These calculated values have been blurred a little, so none is exact.

The approximate DFT (r2SCAN) value of the upper bound on the migration barrier (in all three dimensions) for fluorine diffusing interstitially in ordered ferroelectric hafnium zirconate (Pc, q=-1) is 2.06 eV.
For P migration by the interstitial mechanism in SiC (P63mc, 4H, charge +3), the upper bound on the migration barrier (in all three dimensions) at the approximate DFT (r2SCAN) level of theory is 2.13 eV.
When nitrogen diffusing interstitially in 4H-carborundum (P63mc, q=0, unpaired electrons: 1) is treated with approximate DFT (r2SCAN), the upper bound on the migration barrier (in all three dimensions) is 3.2 eV.
We report the approximate DFT (r2SCAN) upper bound on the migration barrier (within the (1 -1 0) plane) for the hafnium–vacancy pair moving on the germanium sublattice in rutile germanium(IV) oxide (P42/mnm, q=-4) as about 3.30 eV.
Turning to Mo migration by the interstitial mechanism in GeO2 (P3121, α-quartz, charge +2, unpaired electrons: 2), the approximate DFT (r2SCAN) upper bound on the migration barrier (in all three dimensions) amounts to 1.3 eV.
The approximate DFT (r2SCAN) result for the upper bound on the migration barrier (in all three dimensions) of Ru migration by the interstitial mechanism in ZrSiO4 (I41/amd, zircon-type, charge +2) (remark: At the highest saddle the closed shell isn't the lowest electronic state; If the spin changes on the way, to 2 unpaired electrons, the barrier in r2SCAN could be as low as 1.82 eV; If the spin changes on the way, to 2 unpaired electrons, the barrier in HSE06 could be as low as 1.93 eV) is 3.8 eV.
The upper bound on the migration barrier (in all three dimensions) that approximate DFT (r2SCAN) assigns to carbon diffusing interstitially in monoclinic zirconium(IV) oxide (P21/c, q=-2) is about 2.21 eV.
The upper bound on the migration barrier (in all three dimensions) for hydrogen diffusing interstitially in orthorhombic disilicon dinitride oxide (Cmc21, q=-1), according to approximate DFT (r2SCAN), is about 2.73 eV.
